Estimates, from a fitted model

ML-estimated modulus of elasticity [gigapascals]
AsBa₂MgSb: 49.6
Hf₂.₉Ni₂Sn₀.₁: 160
Fe₇Ti₆: 230
N₂OTi₂ (Cmc2₁): 187
Fe₂Si₃: 302
SrGd2In2O7: 167
La₀.₂Ti₀.₈C₀.₃₃Sb₀.₅₈: 150
MoNi₂Si₄: 254
Ca₂MgO₆Os: 173
CoPd₂Zr: 195
O₄SbTm: 183
AgCuGa₃Sm: 124
C₅HfMoNbTaTi: 478
Ta7Lu6: 113
Ti0.75W0.25C: 509
TbCoSb: 129
Zr₃.₄₉Ge₀.₅₁: 129
Lu₀.₉₆Au₀.₀₄: 70
V₀.₇Mn₂.₃: 197
Ti₂.₄Ni₂Sn₀.₆: 158
Mg2.84S3Se (Fd-3m): 77
GaCu2B2 (Cmmm): 185
Cu₃O₁₂Pd₄Sr: 197
TaNbB: 423
Ba₇I₆: 25.0
CTeTi₂: 206
TiTa₀.₂N₀.₈ (Fm3̄m): 394
Li₀.₃Ta₀.₇B₀.₉₄: 386
Ta0.79Cd2.21: 135
HfNbO₅TaTiV (Fm3̄m): 249
Ba₀.₉₂Ni₄Sb₅.₆Sn₆.₄: 112
LiMgCrHgSe4: 49.8